* orthorhombic C₅H₆MnN₈ (Fdd2, orthorhombic), Nb substituting for C: ML-r2SCAN with HSE06 band edges (remark: further charges may be stable) transition level above valence band (+1/0) 1.58 eV
* monoclinic NbNi₃ (P2₁/m, monoclinic): ML-r²SCAN predicted band gap 0.00 eV
* cubic La₄Si₂O₇Te₃ (Pm-3m, cubic): ML-r²SCAN (remark: without LO-TO splitting) top optical phonon 927 cm-1
* rhombohedral K₃Li₄Lu₇TiS₁₆ (R3m, rhombohedral): ML-HSE06 (remark: without LO-TO splitting) top optical phonon 391 cm-1
* orthorhombic Mg₅Ga₅GeS₁₂ (Cmce, orthorhombic): ML-r2SCAN+U bulk modulus 62 GPa
* Ba2YSbO6 (Fm-3m), Br on O's site: ML-HSE06 (remark: further charges may be stable) transition level above valence band (+1/0) 4.56 eV
* Cr(110)/rock salt-structured LiCl(110): ML-r2SCAN+rVV10 (remark: this method failed a lab check) work of separation 0.81 J/m²
* Ba6Nd2Ga4O15 (P2/c), (101) surface: ML-r²SCAN (remark: 4f levels left out) ionization energy 4.28 eV